Tc$_3$Bi in contact with HfO$_2$ / ML-r2SCAN (remark: a learned potential made the glass; this method failed a lab check) / effective work function (EWF) 4.3 eV
Nb$_2$TiZrO$_6$N$_2$ (P$\bar{1}$) / ML-r2SCAN / clamped-ion permittivity ε$_∞$ computed with the r2SCAN functional 7.4